# Output of a DFT surrogate for possibly hypothetical materials (not first-principles results)

Crystal	Symmetry	Functional	Interband ε2 (2 eV)
Sr₂VWO₆	P4/mmm	ML-r2SCAN meta-GGA	1.37
Mg₆Pt₂Au	P3̄m1	ML-r2SCAN meta-GGA	13.7
SrCaCu₂Pt₂	I4₁/amd	ML-r2SCAN meta-GGA	15.0
AlAgPt₆Au	P2	ML-r2SCAN meta-GGA	20.8
Ca₆Mg₆AlCu₃Ag₂	Pm	ML-r2SCAN meta-GGA	9.0
CeCo₂As₂	I4/mmm	ML-r2SCAN meta-GGA	17.4
Cd₄As₂Pd	R3̄m	ML-r2SCAN meta-GGA	18.2
CaAu2Al5	Immm	ML-r2SCAN meta-GGA	31.2
Ba₃Pd₄Sn₄	Immm	ML-r2SCAN meta-GGA	9.1
Tb₃Mn₆Al₂	Im3̄m	ML-r2SCAN meta-GGA	17.8
ScZn₂In	I4/mmm	ML-r2SCAN meta-GGA	22.9
HfNi₈	I4/mmm	ML-r2SCAN meta-GGA	23.0
CaNi₄Cu₈	I4/mmm	ML-r2SCAN meta-GGA	17.3
PIr₂Te₃	Cmmm	ML-r²SCAN+rVV10	16.0
Pt₇In₃	C2/m	ML-r2SCAN meta-GGA	28.4
Y4Pt2AlAu	R-3m	ML-r2SCAN meta-GGA	9.0